Rough figures, taken from calculations and perturbed at random

approximate HSE06 predicts that Al on Si's site next to interstitial F in 4H-SiC has a binding energy of the -2 complex of -0.24 eV.